Neural-network predictions for real and hypothetical materials (not first-principles results)

| Formula | Space group | System | Theory | Remark | Result |
|---|---|---|---|---|---|
| tetragonal BeGa2SnAs4 | I-42m, #121 | Si atom occupying an As lattice site (Si_As) | ML-DD-RSH-CAM | further charges may be stable | (0/−) thermodynamic transition level above the valence band edge 0.1 eV |
| WFeAl | I4mm | (001) surface | ML-r2SCAN meta-GGA | - | E_vac − E_F 3.8 eV |